For comparison, UBr4O15 has an ML-estimated volume per atom of 16.14 Å³ per atom. For comparison, UPt2.94Pd0.06 has an ML-estimated volume per atom of 17.81 Å³ per atom.